Estimates, from a fitted model

Sr₂Y₃TlO₈ is known to have a room-temperature ML-estimated band gap of 3.6 eV.
HfSnS₄ is known to have a room-temperature ML-estimated band gap of 2.6 eV.